Machine-learning estimates, not calculations

Pm-3m FeNi3(111) on Fm-3m CoSi2(111) by ML-r2SCAN+rVV10 => work of separation (WoS) 4 J/m2
F-43m ZnSe(110) on R-3m NaInSe2(01-12) by ML-r2SCAN+rVV10 => work of separation (WoS) 0.5 J/m2